Machine-learning estimates, not calculations

[ML-estimated r2SCAN+rVV10] K (110)/VN (110) interface (remark: this method has passed no lab check, and failed one on pairs that react): work of separation = 1.1 J/m²
[ML-estimated r2SCAN+rVV10] Ta6S (001) deposited on YGa2 (11-20): work of separation = 3.5 J/m²
[ML-estimated r2SCAN+rVV10] Ac (111) deposited on PtTe2 (0001): work of separation = 2 J/m²
[ML-estimated r2SCAN+rVV10] P-31m Ta2N(11-2-1) on Fm-3m Rh(111): work of separation = 5.1 J/m²